Approximate values: calculated results with some random noise added.

Result for SrZn2As2 (0001) on top of hexagonal MoS2 (0001), approximate r²SCAN+rVV10 level, work of separation W_sep: 0.69 J m⁻².
The energy of segregation from the bulk that approximate HSE06 (VASP, unrelaxed, spin orbit: False) assigns to Sn for Si in plane 2 (site 2, with 4 Si as neighbours) at a contact of amorphous Ti0.33Si0.67 on Si, sample 4 is -0.24 eV.
The approximate r²SCAN prediction for the migration barrier for 3D percolation of Cl migration by the vacancy mechanism in Al2O3 (R-3c, corundum, on O's site, paired with a vacancy of O, charge +3) is about 2.08 eV.
Evaluating the pairing energy (> 0 is attractive) for La(Hf)^{0} + Cu(i)^{2+} → (La(Hf)-Cu(i))^{2+} for the La(Hf)-Cu(i) associate in monoclinic HfO2 (P21/c, no. 14) with approximate HSE gives 0.8 eV.
Property: electron injection barrier; system: the Dy (10-10)/InVO4 (011) interface (remark: this method failed a lab check: a barrier's change between two metals on one substrate; 4f levels left out); approximate r²SCAN+rVV10 with HSE06 band edges value: about 0.67 eV.
The electron barrier from the substrate into the film obtained with approximate r²SCAN+rVV10 with HSE06 band edges for TiO2 (112) (I41/amd) with a LaN (100) overlayer is 0.5 eV.
For GdTaO4 (001) with an AlGaAs2 (112) [zincblende (110)] overlayer (remark: 4f levels left out), the electron barrier from the substrate into the film expected from approximate r²SCAN+rVV10 with HSE06 band edges is -0.24 eV.
We consider the In(Ga)-Ga(i) associate in beta-Ga2O3, for which the approximate HSE (3+/+) thermodynamic transition level below the conduction band edge is about 0.83 eV.
Approximate r²SCAN+rVV10 with HSE06 band edges puts the electron barrier from the bottom layer into the top layer for Bi2Te3 on phosphorene at about -1.26 eV.
The approximate HSE value of the metastable (+/0) thermodynamic transition level above the valence band edge for the Ca(Al)-N(O) associate in alpha-Al2O3 is about 1.1 eV.
Property: metastable (2+/+) thermodynamic transition level below the conduction band edge; system: the P(Si)-V(N) associate in β-Si3N4 (remark: P_Si–v_N can rearrange into a lower defect); approximate HSE value: 3.9 eV.
For the pairing energy (> 0 is attractive) for neutral pair from neutral constituents for a vacancy of O next to interstitial H in hexagonal La2O3 (P-3m1) (remark: the atom fills the vacancy), the approximate HSE value is about 2.78 eV.
The approximate HSE06+SOC prediction for the electron barrier from the first layer into the second layer of the interface of InxAl1−xSb (x = 0.875) with In0.5625Al0.375Ga0.0625Sb on In0.875Al0.125Sb(001) is 0.2 eV.
When the Fe/a-SiO2 interface (remark: a learned potential made the glass) is treated with approximate r²SCAN, the unrelaxed W_ad is about 1.7 J m⁻².
[approximate HSE] The (+/0) thermodynamic transition level below the conduction band edge for Ga on As's site next to interstitial H in zinc-blende GaAs (F-43m) is 1.62 eV.
Within approximate r²SCAN, the bulk-to-interface segregation energy ΔE_seg (Si0.5Ge0.5 bulk reference) for gallium substituted for germanium or silicon at the interface of Si0.5Ge0.5 grown on Si(001) (0.84 x 10^14 cm^-2) (remark: the alloy is an ordered stand-in) comes to 0.1 eV.
Approximate r²SCAN metastable (3−/4−) thermodynamic transition level above the valence band edge for the O(i)-O(i) associate in β-Si3N4 (P63/m, no. 176) (remark: O_i–O_i(-4) may not be converged; O_i–O_i can rearrange into a lower defect): 1.54 eV.
